What's the ML-estimated highest zone-centre phonon frequency of MgSe2O5? It's 866 wavenumbers.
What's the ML-estimated highest zone-centre phonon frequency of RhK4O10? It's 824 wavenumbers.
What's the ML-estimated highest zone-centre phonon frequency of SrCrN3? It's 1067 wavenumbers.
What's the ML-estimated highest zone-centre phonon frequency of NaN? It's 1290 wavenumbers.
What's the ML-estimated highest zone-centre phonon frequency of CsAg3(IrO3)2? It's 680 wavenumbers.
What's the ML-estimated highest zone-centre phonon frequency of RbRuC2? It's 2080 wavenumbers.